The (100) surface of TiHf3Ca4O12 (No. 12) (from the bulk band edges) was studied in ML-r²SCAN+rVV10, where its ionization potential equals 5.79 eV.
Within ML-HSE06, the (112) surface of CuGaCaS3 (No. 11) (from the bulk band edges) is found to have an ionization potential of 5.11 eV.